Formula, Symmetry, Theory, Result
Al2HfO5, Pnma, ML-hybrid DFT (HSE06), electronic permittivity 3.50
calcium-ferrite-type NaFeSnO4, -, ML-hybrid DFT (HSE06), electronic permittivity 4.07
ScMo2O7F, P2/c, ML-hybrid DFT (HSE06), electronic permittivity 4.20
Ba2CO4, R-3, ML-DFT (r2SCAN), electronic permittivity by r2SCAN 3.07
C3H10Fe2N2Se2, Cmc2_1, ML-hybrid DFT (HSE06), electronic permittivity 3.88
titanium(IV) sulfite, I4_1/amd, ML-hybrid DFT (HSE06), electronic permittivity 3.81
Cr6InFe2Ag3O24, P3c1, ML-DFT (r2SCAN), electronic permittivity 5.20
Ba2TiNi2PtS11, P3, ML-hybrid DFT (HSE06), electronic permittivity 7.26
Cs2SrSnO3, P21/m, ML-DFT (r2SCAN), electronic permittivity 3.68
Ta3PoI7, R3m, ML-DFT (r2SCAN), electronic permittivity by r2SCAN 8.00
KCu3Ge4Si3S12, P-43n, ML-DFT (r2SCAN), electronic permittivity 6.41
molybdenum oxydibromide, C2/c, ML-r2SCAN+U and HSE06, electronic permittivity 6.22
ZnY2SnO6, R3, ML-r2SCANh, electronic permittivity 3.85
TiSn4PbI8Cl8, P-1, ML-hybrid DFT (HSE06), electronic permittivity 5.22
AuCuGa2S4, I4mm, ML-DFT (r2SCAN), electronic permittivity 7.22
Li5Be2NbAg2Se8, P-42m, ML-DFT (r2SCAN), electronic permittivity by r2SCAN 4.85
Sr3MnTa2O9, P-3m1, ML-hybrid DFT (HSE06), electronic permittivity 4.07
Fe2V3O8, C2/m, ML-r2SCAN+U and HSE06, electronic permittivity 6.04
Sc6IrO12, R-3, ML-hybrid DFT (HSE06), electronic permittivity 5.19
Ca8N4Se, F-43m, ML-DFT (r2SCAN), electronic permittivity by r2SCAN 7.85
HfZrF8, C2/c, ML-DFT (r2SCAN), electronic permittivity 2.62
Rb2LiCuCl4, P3m1, ML-DFT (r2SCAN), electronic permittivity by r2SCAN 2.72
CdHg7Ge8O16, P1, ML-r2SCAN+U and HSE06, electronic permittivity 4.83
P2WO8, Imm2, ML-hybrid DFT (HSE06), electronic permittivity 3.15